ML estimates for real and hypothetical materials (not simulated directly)

ML-HSE predicts that Ba3IrO5 (P4212) has a predicted electronic band gap of 1.64 eV.
ML-HSE gives CuZn4Sn3P16O48 (P1) a predicted electronic band gap of 2.44 eV.